Estimated by a model fitted to DFT

| Crystal | Functional | Remark | W_sep [J/m^2] |
|---|---|---|---|
| I4/mcm Nb5Si3(110) on Pm-3m CsPbF3(100) | ML-estimated r²SCAN+rVV10 | this method failed a lab check: work of separation | 1.7 |
| P63/mmc PtSn(10-10) on Fm-3m Co2FeSi(100) | ML-estimated r²SCAN+rVV10 | - | 2.46 |
| C11b TaNi2(001) on a tetragonal Cs2HgO2(001) substrate | ML-estimated r²SCAN+rVV10 | this method failed a lab check: work of separation | 0.57 |
| CrB-type NiB(111) on a cubic AgCl(110) substrate | ML-estimated r²SCAN+rVV10 | this method failed a lab check: work of separation | 1.21 |
| tetragonal Nb3B2(110) on a tetragonal Zr2Si(101) substrate | ML-estimated r²SCAN+rVV10 | - | 4.47 |
| P212121 BeO2H2(001) on C2/c GdNbO4(110) | ML-estimated r²SCAN+rVV10 | - | 1.13 |
| tetragonal BaTiO3(210) on an orthorhombic BaMgF4(010) substrate | ML-estimated r²SCAN+rVV10 | - | 0.79 |
| trigonal Sb2Te(0001) on a tetragonal Ti5Te4(110) substrate | ML-estimated r²SCAN+rVV10 | - | 0.41 |
| face-centered cubic Pt(100) on a hexagonal Ta4AlC3(0001) substrate | ML-estimated r²SCAN+rVV10 | - | 6.64 |
| trigonal HfS2(0001) on a hexagonal AlN(0001)A substrate | ML-estimated r²SCAN+rVV10 | - | 1.25 |
| orthorhombic BaCl2(001) on a hexagonal MgTe(10-10) substrate | ML-estimated r²SCAN+rVV10 | - | 0.81 |
| Fm-3m Au(110) on P63/mmc Ru(0001) | ML-estimated r²SCAN+rVV10 | - | 3.14 |
| cubic Fe(100) on a hexagonal MnSb(10-10) substrate | ML-estimated r²SCAN+rVV10 | - | 2.68 |
| Pm-3m RuAl(100) on Pna21 BiInO3(110) | ML-estimated r²SCAN+rVV10 | this method failed a lab check: work of separation | 1.88 |
| body-centered cubic Mo(100) on an orthorhombic GdScO3(001) substrate | ML-estimated r²SCAN+rVV10 | this method failed a lab check: work of separation | 2.59 |
| rhombohedral Ti8C5(0001) on a hexagonal Ta3AlC2(0001) substrate | ML-estimated r²SCAN+rVV10 | - | 6.08 |
| hexagonal Zr(0001) on a FeB-type ZrGe(110) substrate | ML-estimated r²SCAN+rVV10 | - | 3.08 |
| Pm-3m ScPd3(110) on I4/mcm Ta2B(001) | ML-estimated r²SCAN+rVV10 | - | 4.43 |
| trigonal La2O2Se(0001) on a tetragonal ScVO4(101) substrate | ML-estimated r²SCAN+rVV10 | - | 1.16 |
| P6322 Ni3N(0001) on Fm-3m LiBr(100) | ML-estimated r²SCAN+rVV10 | this method failed a lab check: work of separation | 0.7 |
| cubic Pd16S7(110) on a cubic GaN(110) substrate | ML-estimated r²SCAN+rVV10 | this method failed a lab check: work of separation | 1.99 |
| Cr(110) on OsO2(101) | ML-estimated r²SCAN+rVV10 | this method has passed no lab check, and failed one on pairs that react | 4.66 |
| R3m KBrO3(11-20) on Pnma SrCaSi(001) | ML-estimated r²SCAN+rVV10 | - | 1.28 |
| tetragonal Cr5B3(101) on a hexagonal Dy(10-10) substrate | ML-estimated r²SCAN+rVV10 | - | 4.17 |